Properties predicted by machine learning for materials that may not exist.

ML-r2SCAN+rVV10 run on monoclinic CrSb2Te6Tl3 in C2/m, no. 12 finished: DOS at the Fermi level (SOC included) = 0.0414 per eV per atom
ML-r2SCAN+rVV10 run on orthorhombic Au2Ba6Si in Fmmm, no. 69 finished: DOS at the Fermi level (SOC included) = 0.80 per eV per atom
ML-r2SCAN run on tetragonal Rh2Ti3Zn in P4/mmm, no. 123 finished: DOS at the Fermi level (SOC included) = 0.84 per eV per atom
ML-r2SCAN run on Cu5Ga3 in Cmmm finished: DOS at the Fermi level (SOC included) = 0.252 per eV per atom
ML-r2SCAN run on monoclinic GePd14Te in Pm, no. 6 finished: DOS at the Fermi level (SOC included) = 0.86 per eV per atom
ML-r2SCAN run on hexagonal FePd6Sn4 in P-6m2, no. 187 finished: DOS at the Fermi level (SOC included) = 0.367 per eV per atom
ML-r2SCAN+rVV10 run on orthorhombic PdPtSiTaTe10 in Amm2, no. 38 finished: DOS at the Fermi level (SOC included) = 0.344 per eV per atom
ML-r2SCAN run on hexagonal Hf5In6Ir in P6/m, no. 175 finished: DOS at the Fermi level (SOC included) = 0.503 per eV per atom
ML-r2SCAN run on tetragonal Au2Sr in I41/amd, no. 141 finished: DOS at the Fermi level (SOC included) = 0.345 per eV per atom
ML-r2SCAN run on hexagonal Hf2Pd3Zn in P63/mmc, no. 194 finished: DOS at the Fermi level (SOC included) = 0.68 per eV per atom
ML-r2SCAN run on tetragonal Ge3La2Ni4Sn in P-4m2, no. 115 finished: DOS at the Fermi level (SOC included) = 0.642 per eV per atom
ML-r2SCAN run on rhombohedral AuBBa2Pt6 in R-3m, no. 166 finished: DOS at the Fermi level (SOC included) = 0.401 per eV per atom
ML-r2SCAN run on monoclinic Hg2InSc9Zr20 in P21, no. 4 finished: DOS at the Fermi level (SOC included) = 0.99 per eV per atom
ML-r2SCAN run on rhombohedral Hg5SSe4 in R3m, no. 160 finished: DOS at the Fermi level (SOC included) = 0.0054 per eV per atom
ML-r2SCAN run on tetragonal BaP2Pt2 in P4/nmm, no. 129 finished: DOS at the Fermi level (SOC included) = 0.551 per eV per atom
ML-r2SCAN run on rhombohedral Ag3AuCaMg15Pt in R-3m, no. 166 finished: DOS at the Fermi level (SOC included) = 0.392 per eV per atom